Estimates for ideal, clean interfaces

YB₁₂ (111) on Cu (111) / ML-r2SCAN+rVV10 / separation work: 4.05 J/m²
P2/c InTaO4(110) on Fm-3m K2Te(111) / ML-r2SCAN+rVV10 / separation work: 0.7 J/m²
ScSe (100) on TiRu (110) / ML-r2SCAN+rVV10 / separation work: 2.08 J/m²
MgPd (111) on CaTiO₃ (010) / ML-r2SCAN+rVV10 (remark: this method failed a lab check: work of separation) / separation work: 1.71 J/m²
HfB₂ (10-11) on Li₃Sb (110) / ML-r2SCAN+rVV10 (remark: this method failed a lab check: work of separation) / separation work: 1.88 J/m²
TaB (001) on Mo₂N (100) / ML-r2SCAN+rVV10 / separation work: 4.17 J/m²
NaH (100) on BaMg₂Bi₂ (0001) / ML-r2SCAN+rVV10 / separation work: 0.51 J/m²
PbSe (100) on Ca₂ZnN₂ (001) / ML-r2SCAN+rVV10 / separation work: 0.65 J/m²